Estimated by a model fitted to DFT

ML-r2SCAN+rVV10 predicts that KInTe$_{2}$(211) with a RuB$_{2}$(001) overlayer (remark: this method failed a lab check: work of separation) has a work of separation of 1.68 J/m2.